ML-r2SCAN predicts that Ag2HgGeSeO3 in Cm, no. 8 (remark: without LO-TO splitting) has an ω_max(Γ) of 679 cm^-1. ML-r2SCAN+rVV10 predicts that amorphous hafnium yttrium aluminum lead oxide (Hf0.67Y0.18Al0.1Pb0.05O1.81) (remark: a learned potential made the glass) has a Young's modulus of elasticity of 134 GPa. ML-r2SCAN gives the Mg2Nb5Zn3Cu(100) surface in Cmmm, no. 65 a work function φ of 4.1 eV. ML-r2SCAN with HSE06 band edges gives substitutional nitrogen on the oxygen site in Zr2O(PO4)2 in C2/m, no. 12 (at the allowed chemical potentials that minimize its formation energy) (remark: further charges may be stable) a defect formation energy at mid-gap of 1.8 eV. ML-r2SCAN+rVV10 with HSE06 band edges gives BaF2(111) on top of TlInSe2(100), lattice match 2 a valence-band offset (BaF2 minus TlInSe2) of -4.0 eV. ML-HSE06 gives the CaAlVO5(010) surface in Pbca, no. 61 (from the bulk band edges) an ionization potential (IP) of 8.5 eV. ML-r2SCAN predicts that the amorphous SiO2–MoAu interface (remark: a learned potential made the glass) has an unrelaxed work of separation of 0.2 J/m^2. ML-r2SCAN+rVV10 predicts that CaO2H2(0001) deposited on Sb2Te3(0001) (remark: this method failed a lab check) has an ideal work of separation of 0.2 J/m^2. ML-r2SCAN predicts that Ag2MgSiSe4 in I-4, no. 82 has an isotope-pure κ_ph at T = 300 K, averaged over directions (BTE, r2SCAN) of 0.5 W/m·K. ML-r2SCAN+rVV10 gives Fe3Si(110) deposited on Ba2TiSi2O8(100) (remark: this method failed a lab check) an ideal work of separation of 1.0 J/m^2. ML-r2SCAN+rVV10 gives CsEr2CuSe4 in P-1, no. 2 an electron band mass of 0.6 mₑ. ML-r2SCAN with HSE06's shift gives amorphous In-Ge-W alloy (29 at.% Ge and 2 at.% W, balance In) (remark: a learned potential made the glass; this method failed a lab check) a predicted E_g (Tauc) of 0.6 eV.